Machine-learning estimates, not calculations

Calculations on Vac_C-mediated Ga_C diffusion in diamond-cubic C (neutral) with ML-estimated DFT (r2SCAN) yield a migration barrier of 8.79 eV. With ML-estimated hybrid DFT (HSE06), we obtain for an Al-on-Si substitution next to a Zr-on-Si substitution (Al_Si–Zr_Si) in beta-Si3N4 [P6_3/m, #176] a binding energy (isolated defects minus complex) for neutral defects of 0.07 eV. Calculations on a Sn-on-C substitution next to a Li interstitial (Sn_C–Li_i) in 4H-SiC with estimated hybrid DFT (HSE06) yield a binding energy (isolated defects minus complex) for Fermi energy at the valence band edge of -0.08 eV. With ML-hybrid DFT (HSE06), we obtain for a vacancy of In next to interstitial Li in zinc-blende InP [F-43m] (remark: shallow levels aren't counted) a (-/0) defect level above the top of the valence band of 0.28 eV. With ML-predicted hybrid DFT (HSE06), we obtain for B on Al's site next to interstitial Cl in rhombohedral LaAlO3 [R-3c] (remark: shallow levels aren't counted) a (-/0) defect level above the top of the valence band of 3.3 eV. Calculations on N on O's site next to interstitial Si in α-quartz SiO2 [P3221] with ML-predicted hybrid DFT (HSE06) (remark: shallow levels aren't counted) yield a (+/2+) defect level above the top of the valence band of 1.19 eV. Calculations on migration of the Ge interstitial in rhombohedral LiTaO3 (+4 charge state) with surrogate hybrid DFT (HSE06) yield a migration barrier of 2.79 eV. Calculations on a Ta-on-Hf substitution next to a Li interstitial (Ta_Hf–Li_i) in monoclinic HfO2 with ML-estimated hybrid DFT (HSE06) (remark: shallow levels aren't counted) yield a (0/+) defect level above the top of the valence band of 4.78 eV. Calculations on a Cd-on-Zr substitution next to a Ta-on-Zr substitution (Cd_Zr–Ta_Zr) in monoclinic ZrO2 with ML-hybrid DFT (HSE06) yield a binding energy (isolated defects minus complex) for Cd_Zr^- + Ta_Zr^+ ⇌ (Cd_Zr-Ta_Zr)^0 of 0.36 eV. Calculations on migration of the I interstitial in bixbyite In2O3 (+1 charge state) with surrogate DFT (r2SCAN) yield a migration barrier of 1.31 eV. With estimated DFT (r2SCAN), we obtain for As migration by the vacancy mechanism in MgO [Fm-3m] (rock-salt, on Mg's site, paired with a vacancy of Mg, charge +1) a migration barrier of 2.9 eV. Calculations on migration of the P interstitial in zinc blende GaSb (+1 charge state) with ML-estimated DFT (r2SCAN) yield a migration barrier of 0.54 eV.